largely disordered AgNb on amorphous ZrO2 with 4.5 O/nm² between them by ML-r2SCAN (remark: a learned potential made the glass; this method failed a lab check) -> effective work function 3.98 eV